{"compound": "interface between Ta3Au and ZnSe(001)", "method": "ML-DFT-r2SCAN", "interface energy [J/m²]": 0.85}
{"compound": "Hg0.125Cd0.875S0.25Se0.75/CdSe heterojunction, (001) orientation, at the in-plane lattice constant of GaSb", "method": "ML-HSE06 + spin-orbit coupling", "remark": "this method failed a lab check", "electron barrier from the first layer into the second [eV]": 0.15}
{"compound": "Ru3AuAl4", "space_group": "Pmmm", "system": "(112) surface", "method": "ML-DFT-r2SCAN", "surface energy [J/m2]": 2.15}
{"compound": "RaSrCaSeO6", "space_group": "F-43m", "method": "ML-DFT-r2SCAN", "bulk modulus [GPa]": 123}
{"compound": "melt-quenched amorphous SiO2–La2O3–TiO2–Ta2O5 (54.8 mol% SiO2, 20.4 mol% La2O3, 17.8 mol% TiO2, 7 mol% Ta2O5)", "method": "ML-DFT-r2SCAN", "remark": "a learned potential made the glass", "formation energy [eV/atom]": -3.24}
{"compound": "ordered ZrIn0.5Al2.5", "space_group": "Pbam", "method": "ML-r²SCAN, from the Fermi surface", "mean plasma frequency [eV]": 5.76}
{"compound": "MnGaTeS", "space_group": "Cc", "system": "(010) surface", "method": "ML-r²SCAN+rVV10", "surface energy [J/m2]": 0.52}
{"compound": "O", "space_group": "R-3", "system": "H interstitial, in the growth limit that most favours this defect", "method": "ML-r²SCAN+rVV10 with HSE06 band edges", "remark": "further charges may be stable", "formation energy with Fermi level in mid gap [eV]": 1.32}
{"compound": "NaBrO2", "space_group": "P21/c", "method": "ML-DFT-r2SCAN", "hole mass [m_e]": 4.3}
{"compound": "SrSeCl", "space_group": "Cmce", "method": "ML-DD-r²SCANH with spin-orbit coupling", "estimated band gap [eV]": 2.75}
{"compound": "Ba6PtO5", "space_group": "C2/m", "system": "Ba vacancy", "method": "ML-DFT-HSE06", "remark": "further charges may be stable", "transition level above valence band (0/-1) [eV]": 0.40}
{"compound": "InGaAs (In content 62.5%)/AlSb heterojunction, (110) orientation, at the in-plane lattice constant of GaAs", "method": "ML-HSE06 + spin-orbit coupling", "remark": "this method failed a lab check", "electron barrier from the first layer into the second [eV]": 0.24}